Estimated by a model fitted to DFT

| crystal | symmetry | system | functional | result |
|---|---|---|---|---|
| 4H-SiC | - | copper-silver pair (Cu_i–Ag_Si) | ML-predicted HSE | pair binding energy (Ag_Si (q = -3) + Cu_i (q = +1) -> (Ag_Si-Cu_i) (q = -2), energy released on pairing) 2.18 eV |
| HfO2 | Pca21 | F on O's site next to interstitial Mn | surrogate HSE | pair binding energy (F_O (q = -1) + Mn_i (q = -2) -> (F_O-Mn_i) (q = -3), energy released on pairing) 0.78 eV |
| β-Ga2O3 | C2/m | C on Ga's site next to a vacancy of O | surrogate HSE | pair binding energy (C_Ga (q = +1) + V_O (q = +2) -> (C_Ga-V_O) (q = +3), energy released on pairing) 0.85 eV |
| bixbyite In2O3 | Ia-3, no. 206 | potassium-phosphorus pair (K_i–P_O) | estimated HSE | pair binding energy (P_O (q = -1) + K_i (q = +1) -> (P_O-K_i) (q = 0), energy released on pairing) 0.48 eV |
| B4 ZnO | - | nickel-hafnium pair (Ni_i–Hf_Zn) | ML-predicted HSE | pair binding energy (neutral pair from neutral constituents, energy released on pairing) 0.08 eV |
| monoclinic ordered Hf0.5Zr0.5O2 | Pc, no. 7 | gallium-bromine pair (Ga_Zr–Br_O), an ordered alloy | surrogate HSE | pair binding energy (Fermi level at the host's own trapped hole's level, energy released on pairing) 1.56 eV |